# ML estimates for known or invented materials (not simulated directly)

[ML-r2SCAN] film of ZrZn on CdZnTe2(001): interface energy = 0.33 J/m²
[ML-r2SCAN] PdSn on SiGe(001): interface energy = 0.76 J/m²
[ML-r2SCAN] film of YGe on GaN(000-1): interface energy = 0.98 J/m²
[ML-r2SCAN] Ni3Sn4 on InAlAs2(110): interface energy = 0.84 J/m²
[ML-r2SCAN] film of ScIr on GaN(0001): interface energy = 1.30 J/m²
[ML-r2SCAN] film of VSb2 on 4H-SiC(000-1): interface energy = 1.60 J/m²
[ML-r2SCAN] film of YIr2 on 3C-SiC(001): interface energy = 1.48 J/m²
[ML-r2SCAN] film of Ti5Ge3 on AlGaAs2(001): interface energy = 0.51 J/m²
[ML-r2SCAN] film of W5Si3 on Si(110), with Ga segregated at the interface: interface energy = 1.34 J/m²
[ML-r2SCAN] film of MoNi3 on ZnSe(001): interface energy = 1.43 J/m²
[ML-r2SCAN] Ru2B3 on Si(111), with segregated B: interface energy = 0.88 J/m²
[ML-r2SCAN] film of ScSe on InAlP2(001): interface energy = -0.14 J/m²